Estimates, from a fitted model

Columns: ML-estimated formation enthalpy [eV/atom]; ML-estimated thermal conductivity λ [W/(m K)]; ML-estimated melting temperature [K]; ML-estimated tensile modulus [GPa]
R-3m Sb<sub>8</sub>S<sub>9</sub> is -0.27 1.2 900 45.6
HfSiS<sub>4</sub> is -1.30 2.7 1500 68
CeBFe<sub>4</sub> is -0.23 12 1500 168
KMgB<sub>2</sub>H<sub>9</sub> is -0.30 3.0 710 27.2
CaSb4Se7 is -0.55 0.9 1000 49.3
K<sub>3</sub>MoH<sub>6</sub>Cl<sub>3</sub>O<sub>12</sub> is -0.95 1.1 490 22.1
Ba<sub>2</sub>SiP<sub>2</sub>Pb<sub>2</sub>O<sub>13</sub> is -2.43 1.8 1400 95
V<sub>2</sub>S<sub>5</sub> is -0.83 3.5 1100 62
CuV<sub>0.1</sub>P<sub>0.9</sub>O<sub>5.5</sub>H<sub>4</sub> is -1.47 2.4 750 63
Fe<sub>3</sub>Cu<sub>3</sub>O is -0.24 13 1200 132
Al2Ba3O6 is -3.30 2.0 1900 110
Sr2CuTe0.16W0.84O6 is -2.47 2.4 1900 149
Tb<sub>2</sub>SO<sub>5</sub> is -3.04 2.6 1800 119
KSn<sub>2</sub>I<sub>5</sub> is -0.78 0.42 620 18.8
Rb<sub>2</sub>EuSbOF<sub>6</sub> is -3.07 1.2 990 42.5
Na<sub>2</sub>HgF<sub>4</sub> is -2.37 1.6 850 46.0
La<sub>2</sub>Te<sub>2</sub>O<sub>7</sub> is -2.47 1.8 1500 84
NiCu<sub>4</sub> is 0.00 180 1200 153
Er<sub>2</sub>Os<sub>2</sub>O<sub>7</sub> is -2.44 3.5 2000 218
K<sub>3</sub>Cd is 0.01 31 400 4.65
Cmcm AgIO<sub>2</sub>F<sub>2</sub> is -0.85 0.42 510 26.1
EuOF is -3.81 4.6 2100 147
Fd-3m CdCu<sub>2</sub> is -0.03 160 1000 89
EuHoO<sub>3</sub> is -3.73 4.1 2500 182